Rough figures, taken from calculations and perturbed at random.

The approximate HSE number for the E_bind (positive means attraction) for neutral pair from neutral constituents of Si_Ga-Va_Ga in InGaZnO4 (IGZO) (P2/m, atomically ordered alloy) (remark: Si_Ga–v_Ga can rearrange into a lower defect; the host may rearrange around v_Ga(0); v_Ga can rearrange into a lower defect) is about 2.08 eV.
This section concerns the In0.8125Al0.125Ga0.0625As–In0.75Ga0.25As heterointerface grown on In0.9375Ga0.0625P(001), whose valence-band offset (In0.8125Al0.125Ga0.0625As minus In0.75Ga0.25As) in approximate HSE06 with spin–orbit coupling is about -0.1 eV.
Property: valence-band offset (Cu2SiSe3 minus SrMg2Sb2); system: monoclinic Cu2SiSe3 (010) on top of trigonal SrMg2Sb2 (0001); approximate r2SCAN+rVV10 with HSE06 band edges value: about 0.00 eV.
Approximate HSE E_bind (positive means attraction) for N_O^3+ + H_i^+ → (N_O-H_i)^4+ for N_O-H_i in rhombohedral perovskite LAO: -0.8 eV.
Note that the approximate HSE migration energy barrier along the [0 0 1] direction for F_i migration in GaN (gallium(III) nitride) (1- charge state) is about 1.7 eV.
We report the approximate r²SCAN energy barrier for migration within the (0 0 1) plane for Cu migration by the vacancy mechanism in TaN (P-6m2, WC-type, on Ta's site, paired with a vacancy of Ta) (remark: 2 of the search's elastic bands or relaxations gave no result, which could hide a lower path) as 2.70 eV.
Within the approximate r²SCAN approximation, the energy of the highest-lying transition state in which the impurity atom moves for the Mg–vacancy pair moving on the Rh sublattice in Rh (rhodium metal) takes the value about 0.41 eV.
For reference, the approximate r2SCAN (Ansatz, on a learned potential's structure, coarse mesh) segregation energy normalized by the number of defects for the Cu Σ27(115) GB with O segregated to interstitial position 1 is -1.15 eV.
Next is Li(110) on MoC(10−10) (tungsten carbide structure), where approximate r2SCAN+rVV10 puts the ideal work of separation at about 2.6 J m-2.
Note that the approximate r2SCAN+rVV10 with HSE06 band edges conduction-band offset (InAs minus PbTiO3) for cubic InAs (100) on top of cubic PbTiO3 (100) is -0.35 eV.
Density functional theory with approximate r²SCAN puts the lowest energy found at a separation of 3.73 Å relative to the nearest-neighbor pair (charge state 0) for F_O-Y_Hf in m-hafnia at about 0.4 eV.
We consider Al_Si-B_Si in alpha-quartz silicon dioxide (P3_221) (remark: the host may rearrange around Al_Si–B_Si(0)), for which the approximate HSE E_bind (positive means attraction) for neutral pair from neutral constituents is 1.2 eV.
For reference, the approximate HSE E_bind (positive means attraction) for neutral pair from neutral constituents for Sn_Ge-Sn_Ge in Ge (germanium) is 0.18 eV.
For nitrogen sitting on arsenic or phosphorus sites where the In0.5Ga0.5P layer meets the underlying GaAs(001) (sheet concentration of 0.78×10¹⁴ atoms/cm²), the segregation energy E_seg from the GaAs interior at the approximate r²SCAN level of theory is about -0.3 eV.
